Machine-learning estimates, not calculations

{"compound": "wurtzite gallium nitride", "system": "Hf_Ga-N_Ga associate", "method": "estimated HSE06", "binding energy (positive if they attract) (Hf_Ga(+1) + N_Ga(+2) → Hf_Ga–N_Ga(+3)) [eV]": -0.57}
{"compound": "corundum (alumina)", "system": "Sc_Al-Ta_Al associate", "method": "estimated HSE06", "binding energy (positive if they attract) (Sc_Al(0) + Ta_Al(-3) → Sc_Al–Ta_Al(-3)) [eV]": 0.99}
{"compound": "ferroelectric orthorhombic hafnium oxide", "system": "Te_O-Te_O associate", "method": "ML-predicted HSE06", "binding energy (positive if they attract) (between neutral defects) [eV]": 0.69}